Predictions of a model fitted to DFT for real and hypothetical materials (not calculations).

V₂CsCl₆(101̄0) surface in No. 162 was studied in ML-r2SCAN, where its surface energy γ equals 0.16 J m⁻².
Within ML-r2SCAN+rVV10, Bi₁₄N₄Cl₄F₆ in No. 2 is found to have an effective mass (holes) of 0.69 m_e.
Cd(0001) on LaB6(111) (calcium hexaboride structure) was studied in ML-r2SCAN+rVV10 (remark: this method failed a lab check), where its interfacial work of separation equals 0.88 J m⁻².
ZrV3Cu2Sn4Bi6 in P23 was studied in ML-r2SCAN, where its estimated band gap equals 0.00 eV.
Within ML-r2SCAN, Sc5In3Ga4Pd2 in Fm-3m is found to have an enthalpy of formation of -0.69 eV per atom.
Within ML-r2SCAN+rVV10, hexagonal InGaO₃(101̄2) with a cubic BaO(100) overlayer (remark: this method failed a lab check) is found to have an interfacial work of separation of 0.92 J m⁻².
the orthorhombic K₂PtS₂(001)/cubic SiGe(110) heterojunction, coincidence cell 2 was studied in ML-r2SCAN+rVV10 with HSE06 band edges, where its valence band offset ΔE_v (positive if lower in SiGe) equals -0.27 eV.
largely disordered NLu on amorphous Al2O3 with 7 O/nm² between them was studied in ML-r2SCAN (remark: a learned potential made the glass; this method failed a lab check), where its metal gate effective work function equals 4.33 eV.